Estimates, from a fitted model

For each compound: ML-estimated Debye temperature Θ_D [K]; ML-estimated formation enthalpy [eV/atom]
YInPd = 223 -0.9
CrAsRuS = 357 -0.51
Ce3Re7 = 177 -0.17
Hf3Pb7 = 155 -0.19
MnSeTe = 228 -0.51
Eu3Ni2Ge3Ru3 = 238 -0.55
CeSi2O = 371 -1.8
CeInCu1.85Au0.15 = 225 -0.36
LiGeAg = 286 -0.21
Zr2BeB2Rh5 = 440 -0.8
Li0.285Cu0.015TaS2 = 257 -1.3
Pd0.892In0.698Cu0.041Au0.369 = 217 -0.51
SrNi2P1.4As0.6 = 304 -0.8
VTe4 = 156 -0.23
FeSeO3 (Pnma) = 385 -1.2
MnCoNi6Sn3Ge7 = 333 -0.26
EuZnSb = 214 -0.8
La3Cu0.205Ag0.615SnS7 = 265 -1.8
Mn2AlC = 589 -0.20
Al4CBr3O = 274 -1.3
CuGeS2 = 330 -0.41
EuNi3Ga2 (P6/mmm) = 323 -0.49
TaMnGe = 366 -0.35
Ti0.63Cr0.37B2 (P6/mmm) = 1087 -0.8
CuRh2Se3.47S0.53 = 203 -0.45
Na2Zr2Sb2O (I4/mmm) = 209 -1.3
Mg2Co0.03B4.97H7O13 = 675 -2.1
Sn0.13In0.87Te = 165 -0.38
CaSeO3 = 381 -2.1
LaSr3P = 168 -0.66
Hf5P7Pt9 = 249 -1.0
Nb0.8Zr0.2 = 237 -0.05